compound  space group  method  formation energy [eV per atom]
rhombohedral LaBi7Sc8O24  R3, No. 146  ML-r²SCAN  -2.69